Learned estimates of DFT results for possibly hypothetical materials (not calculations).

Crystal & Space group & Case & Theory & Remark & Result \\
\hline
InGaGe2OsS7 & I-42m & at 300 K & ML-DFT-r2SCAN & - & isotopically pure lattice thermal conductivity 4 W/(m K) \\
BiHgTeI & P3m1 & - & ML-DFT-HSE06 & - & estimated band gap 1.4 eV \\
MgSiAs$_{2}$ & I$\bar{4}$2d, no. 122 & - & ML-DFT-r2SCAN & - & mean linear thermal expansion at 300 K 5 ppm/K \\
PtSe$_{2}$ monolayer on an Y(0001) electrode & - & - & ML-r²SCAN+rVV10 with HSE06 band edges & this method failed a lab check & electron barrier 1.2 eV \\
InSe monolayer on a NiSi$_{2}$(111) electrode & - & - & ML-r²SCAN+rVV10 with HSE06 band edges & this method failed a lab check & electron barrier 0.5 eV \\
Ag$_{3}$CrP$_{2}$O$_{8}$ & C2/m, no. 12 & - & ML-DFT-HSE06 & - & electronic permittivity 3.7 \\
Sn2Nb2O7 & C2/m & - & ML-DFT-r2SCAN & - & static dielectric constant 49 \\
Y$_{6}$Ca$_{2}$SbSe$_{7}$ & R$\bar{3}$m, no. 166 & - & ML-DFT-r2SCAN & - & shear modulus 41 GPa \\
tetragonal InGaSb$_{2}$(100) [zincblende (110)]/orthorhombic PdSe$_{2}$(001) heterojunction & - & - & ML-r²SCAN+rVV10 with HSE06 band edges & - & valence offset (film less substrate) 0.3 eV \\
amorphous HfO$_{2}$ with a crystalline TiMoN$_{2}$ overlayer & - & - & ML-DFT-r2SCAN & a learned potential made the glass; this method failed a lab check & effective work function 3.8 eV \\
WSrON$_{2}$ & P3$_{1}$, no. 144 & at 300 K & ML-DFT-r2SCAN & - & isotopically pure lattice thermal conductivity 5 W/(m K) \\
Y$_{16}$Ge$_{4}$TeAs$_{4}$Se$_{7}$ (10$\bar{1}$0) surface & P$\bar{6}$2m, no. 189 & - & ML-r²SCAN+D4 & - & surface energy 0.9 J/m2 \\
β-Ga$_{2}$O$_{3}$(100)–TiIr interface & - & - & ML-r²SCAN with HSE06 band edges & this method failed a lab check & electron barrier 0.2 eV \\
melt-quenched amorphous SiZrAlO$_{x}$N$_{y}$ (Si:Zr:Al = 53:30:17, O:N = 74:26) & - & - & ML-DFT-r2SCAN & a learned potential made the glass & static dielectric constant 11 \\
Sr$_{16}$Sb$_{16}$Pt$_{7}$Au & Pmmm, no. 47 & - & ML-DFT-r2SCAN & - & bulk modulus 52 GPa \\
Cs2NaYSb2 & Ibam & - & ML-DFT-r2SCAN & - & static dielectric constant 11 \\